{"formula": "amorphous Al65Ti35 oxide", "xc": "ML-r²SCAN with HSE06's shift", "remark": "a learned potential made the glass; this method failed a lab check", "predicted Tauc gap energy E_T [eV]": 4.28}
{"formula": "F3LaN4", "sg": "Pm-3m", "xc": "ML-GGA-PBEsol", "predicted energy gap [eV]": 4.20}
{"formula": "I4/mmm La2BiO2(103)/C2/m yttrium disilicate (010) stack", "xc": "ML-r²SCAN+rVV10", "remark": "this method failed a lab check", "work per unit area to separate the interface into two free surfaces [J m⁻²]": 1.35}
{"formula": "IrGa/zinc oxide (0001)", "xc": "ML-r²SCAN", "interface energy [J m⁻²]": 1.06}
{"formula": "face-centered tetragonal In", "case": "dilute-limit Te incorporation", "xc": "ML-r²SCAN", "solution energy relative to the elemental solute [eV]": 0.04}
{"formula": "a-(La2O3)0.242(HfO2)0.398(PbO)0.261(SiO2)0.099", "xc": "ML-r²SCAN+rVV10", "remark": "a learned potential made the glass", "Young's modulus of elasticity [GPa]": 75}
{"formula": "Ni9O14", "sg": "Cc", "xc": "ML-r²SCAN+U", "m_h* [m₀]": 7.3}
{"formula": "β-Ga0.5Al1.5O3/β-Ga2O3 heterojunction, pseudomorphic on β-Al0.5In0.25Ga1.25O3(010)", "xc": "an ML model of a dielectric-dependent hybrid + spin-orbit coupling", "remark": "this method failed a lab check", "conduction band offset ΔE_c (positive if lower in β-Al1.5Ga0.5O3) [eV]": -1.44}
{"formula": "(010)-oriented Al5Cr surface", "sg": "Cmmm", "xc": "ML-r²SCAN", "energy of oxygen adsorption with the regularized-restored SCAN (r²SCAN) functional [eV]": -1.62}
{"formula": "Na6S4Zn", "sg": "P63mc", "xc": "ML-r²SCAN", "r2SCAN electronic dielectric constant": 3.60}
{"formula": "C3Mo3Ni3W4", "sg": "P4/nmm", "xc": "ML-r²SCAN, quasi-harmonic to first order", "mean linear thermal expansion coefficient at 300 K from r2SCAN [ppm/°C]": 6.0}
{"formula": "amorphous In43W32Si25 oxide", "xc": "ML-r²SCAN with HSE06's shift", "remark": "a learned potential made the glass; this method failed a lab check", "predicted Tauc gap energy E_T [eV]": 4.18}